# ML estimates for possibly hypothetical materials (not calculations)

Calculations on PuMgRu2O6 in R3 with ML-HSE06 yield a predicted bandgap of 1.05 eV. Calculations on monoclinic CsLa4InTe4 in P2/m with ML-HSE06 yield a predicted bandgap of 0.00 eV.